orthorhombic Ba2Ge9La6Sn7 in Cmcm was studied in ML-DFT-r2SCAN, where its real part of the dielectric function at 633 nm equals 0.7.
Within ML-DFT-r2SCAN, orthorhombic Al2CrSc in Immm is found to have an imaginary part of the dielectric constant due to interband transitions at 1 eV of 27.3.
Within ML-r2SCAN+rVV10, triclinic Ag3P3Sc2Se6Y4 in P-1 is found to have a band gap pressure coefficient of -35 meV/GPa.
orthorhombic As2ClSb12Sr6Zr15 in Amm2 was studied in ML-DFT-r2SCAN, where its real part of the dielectric function at 633 nm equals 4.2.
tetragonal Au2LiPt2Y in P4mm was studied in ML-DFT-r2SCAN, where its ρλ product along the best axis equals 15.5 ×10⁻¹⁶ Ω m².
tetragonal As3Ca2InPd4 in P-4m2 was studied in ML-DFT-r2SCAN, where its imaginary part of the dielectric constant due to interband transitions at 1.25 eV equals 20.7.
Within ML-r2SCAN+rVV10 shifted to the HSE06 gap, Rb16MgHg7F32 in P212121 is found to have a direct absorption edge (α = 10 μm⁻¹) of 5.84 eV.
Within ML-PBEsol+U, CaRu2O6 in P-31m is found to have a birefringence of 1.167.
Within ML-r2SCAN and r2SCAN+rVV10, orthorhombic Ca6Mg15Sb16 in Cmce is found to have a normal-incidence reflectivity from ε_∞ of 0.296.
Within ML-DFT-r2SCAN, monoclinic AgCo2Pt3Ti3 in Pc is found to have a bandwidth of the spin-wave dispersion of 272 meV.
Within ML-r2SCAN+rVV10 with HSE06 band edges, a trigonal Ti6O(0001)/tetragonal Ag2BaGeS4(001) Schottky contact (remark: this method failed a lab check) is found to have a Schottky barrier to the valence band of 0.89 eV.
Ba4Ca6Al3Si8Au9 in Amm2 was studied in ML-DFT-r2SCAN, where its absorption cross section per unit volume of a small sphere in water from 400 to 700 nm equals 16.7 μm²/μm³.
Within ML-r2SCAN+rVV10, tetragonal Hf10Sc3Sr2Te20 in P4/mmm is found to have a T_lum (film thickness 10 nm) of 44.0 %.
Within ML-DFT-r2SCAN, Li2YMnH8 in P-3c1 is found to have a ΔE to next CB of 0.75 eV.
orthorhombic Cu6NiRh in P212121 was studied in ML-DFT-r2SCAN, where its density of states at the Fermi level equals 0.545 per eV per atom.
Within ML-DFT-r2SCAN, MgIn2ZnGa in P21/m is found to have an imaginary part of the relative permittivity at 633 nm of 27.2.
tetragonal AgNb2Pt in I4/mmm was studied in ML-DFT-r2SCAN, where its DOS(E_F) equals 0.68 per eV per atom.
monoclinic H11IPb12S in C2/c was studied in ML-r2SCAN+rVV10, where its elastic anisotropy (universal index) equals 2.40.
monoclinic MoO2(010)/α-Pa(101) was studied in ML-r2SCAN+rVV10, where its work function difference (MoO2 minus Pa) equals 2.59 eV.
Within ML-r2SCAN+rVV10, tetragonal Ca2FO3Sc in P4/nmm is found to have an in-plane (ab) hole effective mass of 1.06 m_e.
Within ML-r2SCAN+rVV10, trigonal As2Mg5Te2 in P-3m1 is found to have an electron eff. mass (ab plane) of 0.30 m_e.
Within ML-r2SCAN+rVV10, Al3Sc(111) on W2C(101) (remark: this method failed a lab check) is found to have a Young–Dupré contact angle of 0 degrees.
Within ML-DFT-r2SCAN, Sr4Ti3CuIr4Au3 in C2/c is found to have an imaginary part of the relative permittivity at 633 nm of 17.2.
Within ML-DFT-HSE06, Te on N's site in ZnGa3ON3 in P1 (remark: further charges may be stable) is found to have a (+1/0) level's depth below the conduction band minimum of 0.00 eV.